# Predictions of a model fitted to DFT for real and hypothetical materials

PmTiAsO$_6$ [P312, No. 149] by ML-r2SCAN meta-GGA -> high-frequency dielectric constant ε$_∞$ (r2SCAN) 4.32
KSrB$_5$O$_9$ [Amm2, No. 38] by ML-r2SCAN meta-GGA -> high-frequency dielectric constant ε$_∞$ (r2SCAN) 2.49
CsRb$_2$SrBr$_5$ [Immm, No. 71] by ML-r2SCAN meta-GGA -> high-frequency dielectric constant ε$_∞$ (r2SCAN) 2.55
CuMnGaSe$_3$ [I$\bar{4}$2d, No. 122] by ML-r2SCAN meta-GGA -> high-frequency relative permittivity 7.78
Sm$_9$Lu$_3$Fe$_4$O$_{24}$ [P1, No. 1] by ML-r2SCAN meta-GGA -> high-frequency dielectric constant ε$_∞$ (r2SCAN) 4.61
LaZrF$_7$ [P2$_1$, No. 4] by ML-HSE06 hybrid DFT -> high-frequency relative permittivity 2.12
Sr$_6$Mg$_2$Sb$_2$Te$_5$ [I422, No. 97] by ML-r2SCAN meta-GGA -> high-frequency dielectric constant ε$_∞$ (r2SCAN) 6.60
CoV(P$_2$O$_7$)$_2$ [P1, No. 1] by ML-r²SCAN+U and HSE06 -> high-frequency relative permittivity 3.77
Tb$_3$Ti$_6$Ni$_2$O$_{17}$ [Pbca, No. 61] by ML-HSE06 hybrid DFT -> high-frequency relative permittivity 5.50
Na$_2$HfTeO$_6$ [R$\bar{3}$, No. 148] by ML-HSE06 hybrid DFT -> high-frequency relative permittivity 3.46
Ba$_2$AlMoO$_6$ [C2/m, No. 12] by ML-r²SCAN+U and HSE06 -> high-frequency relative permittivity 4.71
Cu$_2$Ga$_2$TeSe$_3$ [C2, No. 5] by ML-r2SCAN meta-GGA -> high-frequency relative permittivity 10.2
PdNi$_2$F$_6$ [P$\bar{1}$, No. 2] by ML-HSE06 hybrid DFT -> high-frequency relative permittivity 2.75
ThSiS$_4$ [P2$_1$/c, No. 14] by ML-r²SCAN and r²SCAN+rVV10 -> high-frequency relative permittivity 6.40
MgCdS2 [Cm] by ML-r2SCAN meta-GGA -> high-frequency relative permittivity 4.52
ZnGa3Sb3Te [R3m] by ML-r2SCAN meta-GGA -> high-frequency dielectric constant ε$_∞$ (r2SCAN) 13.4
CaY$_2$MgF$_{10}$ [P2$_1$2$_1$2, No. 18] by ML-r2SCAN meta-GGA -> high-frequency dielectric constant ε$_∞$ (r2SCAN) 2.29
Sr$_2$Ca$_2$Cu$_2$O$_7$ [P2/c, No. 13] by ML-HSE06 hybrid DFT -> high-frequency relative permittivity 4.81
BaAg$_2$GeSeS$_3$ [P3, No. 143] by ML-r2SCAN meta-GGA -> high-frequency relative permittivity 6.17
AlInTeSF$_2$ [P$\bar{3}$1c, No. 163] by ML-HSE06 hybrid DFT -> high-frequency relative permittivity 4.97
GaCrNbO$_7$ [R$\bar{3}$, No. 148] by ML-r2SCAN meta-GGA -> high-frequency dielectric constant ε$_∞$ (r2SCAN) 4.34
Ga$_4$SbP$_3$ [Amm2, No. 38] by ML-r2SCAN meta-GGA -> high-frequency dielectric constant ε$_∞$ (r2SCAN) 11.0
Sr$_2$ZnSiSn$_2$As$_6$ [I$\bar{4}$2d, No. 122] by ML-r2SCAN meta-GGA -> high-frequency relative permittivity 11.7
SnGe7Se2S14 [P-1] by ML-r2SCAN meta-GGA -> high-frequency dielectric constant ε$_∞$ (r2SCAN) 5.21
MnAgF4 [P2_1/c, #14] by ML-HSE06 hybrid DFT -> high-frequency relative permittivity 2.96
KTaS$_5$ [P2$_1$/c, No. 14] by ML-r2SCAN meta-GGA -> high-frequency dielectric constant ε$_∞$ (r2SCAN) 5.31
Ca$_2$TiAg$_2$Se$_5$ [C2/m, No. 12] by ML-r²SCAN and r²SCAN+rVV10 -> high-frequency relative permittivity 11.8
Rb$_2$MnF$_6$ (rubidium hexafluoromanganate(IV)) [Fm$\bar{3}$m, No. 225] by ML-r²SCAN+U and HSE06 -> high-frequency relative permittivity 2.11
Al$_2$Te$_2$Se [Imm2, No. 44] by ML-HSE06 hybrid DFT -> high-frequency relative permittivity 6.23
Ba2P2O7 [P21/c] by ML-HSE06 hybrid DFT -> high-frequency relative permittivity 2.65
HgMg$_3$Te$_4$ [C2/m, No. 12] by ML-r2SCAN meta-GGA -> high-frequency dielectric constant ε$_∞$ (r2SCAN) 6.89
HoAu3Se6 [P-3m1] by ML-HSE06, on the structure from r²SCAN -> ε$_∞$ (HSE06) 10.4